Properties predicted by machine learning for known or invented materials

formula, space group, case, method, remark, result
TiPt8 deposited on InGaAs2(110), -, -, ML-r2SCAN, -, interfacial energy 0.25 J m⁻²
β-(InxGa1−x)2O3 (x = 0.125)/β-AlxIn1−xGaO3 (x = 0.5) interface on a (−201) β-Ga2O3 substrate, -, -, an ML model of a dielectric-dependent hybrid + spin-orbit coupling, this method failed a lab check, hole barrier from the first layer into the second layer -0.27 eV
rhombohedral platinum vanadium iron germanide (PtVFe4Ge2), R-3m, -, ML-r2SCAN, -, shear modulus 51 GPa
rhombohedral calcium magnesium cadmium sulfide (CaMg2Cd4S7), R3, -, ML-r2SCAN, -, r2SCAN electronic dielectric constant 4.63
bcc niobium, -, isolated La solute atom, ML-r2SCAN, -, ΔH_sol (elemental solute reference) 2.02 eV
tetragonal Zr24Ni3Ge6Se2N4, P-4, -, ML-r2SCAN, -, bulk elastic modulus 144 GPa
tetragonal La2Au3Ga4In intermetallic, P-4m2, -, ML-r2SCAN, -, plasma frequency ω_p 4.63 eV
amorphous As27Ge23Si16Ga28Se6, -, -, an ML model of a learned potential, -, density ρ 4.62 g cm⁻³
RhTe2 deposited on H-terminated diamond(110), -, -, ML-r2SCAN with HSE06 band edges, this method failed a lab check, n-type Schottky barrier height 4.91 eV
tetragonal LaPd2ZnAg intermetallic, P4/nmm, (1 0 0) face, ML-r2SCAN, -, surface formation energy 1.08 J m⁻²
tetragonal Fr2KScMo2F14, I-4, -, ML-r2SCAN+U and HSE06, -, static ε_r 7.5
monoclinic Cd3PAt3, Pm, -, ML-r2SCAN+rVV10, -, predicted energy band gap 1.18 eV
monoclinic cesium yttrium actinium selenide (Cs2YAcSe4), P2/m, -, ML-r2SCAN+rVV10, -, predicted energy band gap 2.33 eV
Ca2Er2AlPd4Au, P3m1, -, ML-r2SCAN, -, plasma frequency ω_p 4.09 eV
orthorhombic Y3Zn2SbW3O18, Fdd2, -, ML-r2SCAN, -, CBM effective mass 2.61 mₑ
hexagonal Ti (titanium), P63/mmc, isolated Ir solute atom, ML-r2SCAN, -, ΔH_sol (elemental solute reference) -1.36 eV
NaTaO3/LaAl0.75Sc0.25O3 on NdGaO3(001), -, -, an ML model of a dielectric-dependent hybrid + spin-orbit coupling, this method failed a lab check, hole barrier from the first layer into the second layer -0.33 eV
SrFeB, P4/nmm, (101) surface, ML-r2SCAN, -, vacuum work function 3.15 eV
amorphous Ge21Sb10S69, -, -, ML-r2SCAN with HSE06's shift, a learned potential made the glass; this method failed a lab check, predicted Tauc gap energy E_T 2.34 eV
NaCuC2, P4/mmm, "neutral Cu vacancy, Cu-rich", ML-r2SCAN, -, formation energy E_f 1.50 eV
orthorhombic Ga4Co4Ni5Pt intermetallic, Pmc21, -, ML-HSE06, -, predicted energy band gap 0.00 eV
non-crystalline titanium tantalum oxide (Ti0.62Ta0.38O2.19), -, -, ML-r2SCAN+rVV10, a learned potential made the glass, ΔE_f -3.18 eV atom⁻¹
hexagonal cerium copper germanide (Ce2CuGe3), P-6m2, -, ML-r2SCAN, -, mean linear CTE at 300 K 12.5 ppm/K
Al4InGa3Sn16C8, Pmm2, -, ML-r2SCAN, -, shear modulus 45.7 GPa